Crystal  Theory  Remark  Schottky barrier to the conduction band [eV]
Zr3Si2 on ZnO(000-1)  ML-r²SCAN with HSE06 band edges  this method failed a lab check  0.13